Estimated by a model fitted to DFT

## zinc-blende SiGe, Ag_Ge-P_Ge pair, an ordered alloy
estimated HSE06 results
remark: shallow levels aren't counted
ε(0/-1) − E_V: 0.65 eV

## wurtzite AlN, B occupying one Al site next to substitutional Te on the N site
ML-HSE06 results
remark: shallow levels aren't counted
energy of the +3/+2 transition above the valence band top: 0.58 eV

## zinc-blende GaAs in F-43m, P on As's site next to interstitial Cu
ML-estimated HSE06 results
remark: shallow levels aren't counted
transition level above valence band (+1/-1): 1.29 eV

## cubic InP in F-43m, Ga on P's site next to Hf on In's site
ML-HSE06 results
remark: shallow levels aren't counted
transition level above valence band (0/-1): 0.8 eV

## 4H-SiC, Bi on Si's site next to a vacancy of C
ML-HSE06 results
remark: shallow levels aren't counted
+2/+1 level relative to the VBM: 0.77 eV

## monoclinic ZrO2, interstitial Co paired with a single Li interstitial at nearest-neighbour distance
ML-estimated HSE06 results
remark: shallow levels aren't counted
ε(+4/+3) above the valence band maximum: 1.09 eV

## zinc-blende BN, F substituting for N next to a single Mn interstitial
ML-HSE06 results
remark: shallow levels aren't counted
transition level above valence band (0/-1): 4.69 eV

## cubic Sc2O3 in Ia-3, nearest-neighbour configuration of the S-on-O substitution and the Ta-on-Sc substitution
estimated HSE06 results
remark: shallow levels aren't counted
transition level above valence band (+4/+2): 1.38 eV

## hexagonal La2O3 in P-3m1, Y_La-Be_i pair
surrogate HSE06 results
remark: shallow levels aren't counted
+2/0 charge-state transition energy above the VBM: 4.02 eV

## β-Si3N4, Ag_Si-H_i pair
estimated HSE06 results
remark: shallow levels aren't counted
position of the -1/-2 level above the VBM: 2.14 eV

## α-quartz SiO2, Ca_Si-Si_i complex
ML-estimated HSE06 results
remark: shallow levels aren't counted
position of the +2/+1 level above the VBM: 1.2 eV

## bixbyite Y2O3, Y at a site normally held by O as a nearest neighbour of substitutional C on the O site
surrogate HSE06 results
remark: shallow levels aren't counted
thermodynamic +1/-1 level above the valence band: 4.13 eV

## monoclinic HfO2 in P21/c, As-on-O substitution immediately neighbouring substitutional F on the O site
ML-estimated HSE06 results
remark: shallow levels aren't counted
transition level above valence band (+6/+4): 1.49 eV

## rhombohedral LaAlO3 in R-3c, Cd on Al's site next to a vacancy of Al
ML-HSE06 results
remark: shallow levels aren't counted
position of the +2/+1 level above the VBM: 0.42 eV

## Ge-I, Fe_i interstitial beside a Pt_Ge substitution
ML-predicted HSE06 results
remark: shallow levels aren't counted
energy of the +1/0 transition above the valence band top: 0.09 eV

## β-Ga2O3, 1NN complex of Cl on the O sublattice with one Mn atom in an interstitial position
ML-HSE06 results
remark: shallow levels aren't counted
transition level above valence band (+2/+1): 3.13 eV

## wurtzite BeO, N interstitial beside Ti on the Be site
ML-estimated HSE06 results
remark: shallow levels aren't counted
+3/+2 thermodynamic level (from VBM): 0.55 eV

## rutile SnO2, nearest-neighbour pair of Na occupying one Sn site and B on the Sn sublattice
ML-HSE06 results
remark: shallow levels aren't counted
+1/0 ionization level above the VBM: 0.46 eV

## alpha-Al2O3 in R-3c, first-neighbour pair formed by the Cu_i defect and F at a site normally held by O
ML-HSE06 results
remark: shallow levels aren't counted
+3/+2 level relative to the VBM: 2.27 eV

## HfSiO4 in I41/amd, complex of La substituting for Si and Ta at a Si site
surrogate HSE06 results
remark: shallow levels aren't counted
transition level for +3/+2 relative to the VBM: 0 eV

## InGaZnO4 in P2/m, Al_In-Sr_Zn pair, an ordered alloy
ML-estimated HSE06 results
remark: shallow levels aren't counted
thermodynamic charge transition level (+1/0) from the valence band: 0.35 eV

## rock-salt MgO, Hf_Mg-Sb_Mg complex
ML-estimated HSE06 results
remark: shallow levels aren't counted
transition level above valence band (0/-1): 5.9 eV

## zinc-blende GaSb, gallium replacing an antimony atom next to interstitial oxygen
ML-estimated HSE06 results
remark: shallow levels aren't counted
thermodynamic charge transition level (-1/-2) from the valence band: 0.41 eV

## silicon, nearest-neighbor pair of palladium substituting for silicon and boron in place of one silicon atom
ML-HSE06 results
remark: shallow levels aren't counted
ε(0/-1) − E_V: 0.7 eV

## rutile GeO2 in P42/mnm, As on Ge's site next to interstitial vanadium (V, which isn't a vacancy)
ML-predicted HSE06 hybrid DFT results
remark: shallow levels aren't counted
transition level above valence band (+2/+1): 2.7 eV

## wurtzite GaN, N vacancy beside In in place of one Ga atom
ML-estimated HSE06 results
remark: shallow levels aren't counted
thermodynamic +3/+2 level above the valence band: 0.16 eV

## HfZrO4 in Pc, single P atom replacing Zr paired with substitutional Ga on the O site at nearest-neighbour distance, an ordered alloy
surrogate HSE06 results
remark: shallow levels aren't counted
E(+2/0) − E_VBM: 3 eV

## wurtzite ZnO in P63mc, substitutional Ti on the Zn sublattice beside substitutional Hf on the Zn sublattice
ML-estimated HSE06 results
remark: shallow levels aren't counted
thermodynamic +4/+3 level above the valence band: 1.47 eV

## C in Fd-3m, extra Ni atom between lattice sites next to N occupying one C site
ML-estimated HSE06 results
remark: shallow levels aren't counted
ε(+2/+1) − E_V: 0.36 eV

## bulk 2H-WS2, Fe_W-C_i complex
surrogate HSE06 results
remark: shallow levels aren't counted
position of the +2/0 level above the VBM: 0.01 eV

## zinc-blende ZnS in F-43m, La on Zn's site next to interstitial Cr
ML-predicted HSE06 results
remark: shallow levels aren't counted
+1/0 thermodynamic level (from VBM): 2.8 eV

## zinc-blende GaP, In at a Ga site next to the P vacancy
ML-estimated HSE06 results
remark: shallow levels aren't counted
ε(-1/-2) − E_V: 2.01 eV